ML estimates for real and hypothetical materials

compound & space group & case & functional & remark & result \\
\hline
Ca2 O4 Zr1 & Pbam, No. 55 & (201) face & ML-DFT-r2SCAN & - & E_vac − E_VBM 4.87 eV \\
amorphous Lu78Ca22 oxide & - & - & ML-r2SCAN+rVV10 & a learned potential made the glass & density 7.96 g/cm^3 \\
amorphous Ta56Ca28Mo16 oxide & - & - & ML-r2SCAN+rVV10 & a learned potential made the glass & energy of formation -3.04 eV/atom \\
Ba1 Se6 Sn1 Y2 & Pnnm, No. 58 & - & ML-DFT-r2SCAN & - & ε∞ 7.91 \\
Y2ScMgC & P4/mmm & (110) surface & ML-DFT-r2SCAN & - & WF 2.87 eV \\
CsHg2I5 & P21/m & - & ML-r2SCAN+rVV10 & without LO-TO splitting & ω_max(Γ) 182 cm^-1 \\
CaB2TeO6 & R-3 & - & ML-DFT-HSE06 & - & predicted energy band gap 4.20 eV \\
fcc Au(111)/trigonal Nd₂O₂S(0001) interface & - & - & ML-r2SCAN+rVV10 with HSE06 band edges & this method failed a lab check; 4f levels left out & n-type SBH 2.24 eV \\
CaInF5 & C2/c & - & ML-DFT-r2SCAN & - & static dielectric constant κ 6.6 \\
PtInSi2 & P2/m & (11-3) surface & an ML model of the study of adsorption in HSE06 (starting from r2SCAN's structures) & - & E_ads of COOH (HSE06) -1.00 eV \\
fcc Pt(111)/monoclinic NdSe₂(100) interface & - & - & ML-r2SCAN+rVV10 with HSE06 band edges & this method failed a lab check; 4f levels left out & n-type SBH -0.04 eV \\
SrTb2Te4 & Pnma & - & ML-DFT-r2SCAN & 4f levels left out & predicted energy band gap 1.11 eV \\
rhombohedral RbYS₂(10-11) covered by monoclinic TaAs₂(100) & - & - & ML-r2SCAN+rVV10 & this method failed a lab check & work of separation 0.64 J m-2 \\
As2 Ca2 Cd1 & Cmc2₁, No. 36 & - & ML-r2SCAN+rVV10 & - & bulk modulus B0 50.3 GPa \\
Cu3 O19 Ta7 & P6₃, No. 173 & - & ML-r2SCAN+U and HSE06 & - & ε∞ 5.26 \\
C4 Ca1 Si4 & R-3m, No. 166 & - & ML-DFT-HSE06 & - & predicted energy band gap 1.44 eV \\